Properties predicted by machine learning for known or invented materials (not simulated directly).

crystal; space group; system; method; remark; result
LaNd2Al9O18; P2_1/c; -; ML-r2SCAN meta-GGA; 4f levels left out; predicted electronic band gap 5.13 eV
Na6O(PO4)Cl; F-43m; -; ML-r2SCAN meta-GGA; -; predicted electronic band gap 3.02 eV
amorphous Si51Al43La6 oxide; -; -; ML-HSE06 hybrid DFT; a learned potential made the glass; predicted E_gap (incl. tail states) 5.62 eV
NiAuGa2Te4; I-4; -; ML-r2SCAN+rVV10; -; predicted electronic band gap 0.00 eV
NaSbO3/La0.5Y0.5ScO3 heterojunction, (001) orientation, at the in-plane lattice constant of KTa0.75Sb0.25O3; -; -; an ML model of a dielectric-dependent hybrid+SOC; this method failed a lab check; ΔEv (NaSbO3 relative to La0.5Y0.5ScO3) -0.61 eV
Zr17.4Si9Al8.3O65.3 glass; -; -; ML-r2SCAN with HSE06's shift; "a learned potential made the glass; this method failed a lab check"; predicted optical band gap Eg from the Tauc plot 5.43 eV
Zr3Si2 in contact with AlN(000-1); -; -; ML-r2SCAN meta-GGA; -; interface energy 2.14 J m-2
CuZn2InS4; I-4m2; -; ML-GW (G0W0@HSE06); -; predicted electronic band gap 1.98 eV
ZrTa3(211) surface; Pm-3m; -; ML-r2SCAN meta-GGA; -; surface formation energy 2.24 J m-2
RbTaI6; C2/c; -; ML-r2SCAN and r2SCAN+rVV10; -; static εr 13.4
monolayer ZrSe2 on Ni(111); -; -; ML-r2SCAN+rVV10; -; ideal work of separation (unrelaxed) 1.33 J m-2
Ag24Sb7SiS32(001) surface; Cm; -; ML-r2SCAN meta-GGA; -; surface formation energy 0.26 J m-2
Ca3SnP3(100) surface; P2_1/c; from the bulk band edges; ML-HSE06 hybrid DFT; -; ionization potential 3.54 eV
SnGe4Se5; C2/m; -; ML-r2SCAN meta-GGA; -; intrinsic resistivity at 300 K 73 μΩ-cm
Sr2InPaO6(100) surface; P2_1/c; -; ML-r2SCAN meta-GGA; -; ionization potential 5.58 eV
Ba3AlP4; C2/m; -; ML-HSE06 hybrid DFT; -; predicted electronic band gap 0.90 eV
Y4ThSc3IO15; C2221; -; ML-r2SCAN+rVV10; -; G-modulus 80 GPa
Ti2Pt2Cu2InMg; P-4m2; -; ML-r2SCAN meta-GGA; -; G-modulus 44.2 GPa
S in the Pt matrix (T = 600 K); -; -; ML-r2SCAN meta-GGA; -; ΔG_seg (bulk → GB) -1.21 eV
InPt4CuGa2; R-3m; -; ML-r2SCAN meta-GGA; -; predicted electronic band gap 0.00 eV
Ba3Fe3SiRh2Se12; P-3m1; at 300 K; ML-r2SCAN+rVV10; -; lattice contribution to thermal conductivity in the isotopically pure limit 1.17 W m-1 K-1
zinc-phosphorus-oxygen-hydrogen glass (4 at.% Zn, 79 at.% P, 5 at.% O and 12 at.% H, mass density 2.420 g cm⁻³); -; -; ML-r2SCAN+rVV10; a learned potential made the glass; Young modulus 80 GPa
Ac2TeS2; P1; -; ML-HSE06 hybrid DFT; -; high-frequency relative permittivity 6.12
SrGa(BO3)F2; P6_3/m; beryllium substitutional on boron (Be_B); ML-HSE06 hybrid DFT; further charges may be stable; (0/−) charge transition level above the VBM 1.43 eV
NaTlZnS2; C2/m; -; ML-r2SCAN meta-GGA; -; predicted electronic band gap 2.00 eV
Fe2MoO6; P4_2/mnm; temp. 300 K; ML-r2SCAN meta-GGA; -; lattice contribution to thermal conductivity in the isotopically pure limit 5.1 W m-1 K-1
FeNi2Si3(121) surface; P2_12_12_1; -; ML-RPBE; -; RPBE adsorption energy of Cl -1.03 eV
SrSn0.25Ti0.75O3/NaTaO3 heterojunction, (001) orientation, at the in-plane lattice constant of KTaO3; -; -; an ML model of a dielectric-dependent hybrid+SOC; this method failed a lab check; ΔEc (NaTaO3 relative to SrSn0.25Ti0.75O3) 0.19 eV
ordered Sr0.5Ca0.5Si2(01-11) surface; P-3m1; -; ML-r2SCAN meta-GGA; -; surface formation energy 0.76 J m-2
CoAl(110) bonded to YAlO3(010); -; -; ML-r2SCAN+rVV10 with HSE06 band edges; -; electron injection barrier 3.83 eV
Se in Ag at 550 K; -; -; ML-r2SCAN meta-GGA; -; ΔG_seg (bulk → GB) -0.33 eV
BaPtSi4O10; P4/ncc; -; ML-r2SCAN+U; -; predicted electronic band gap 3.38 eV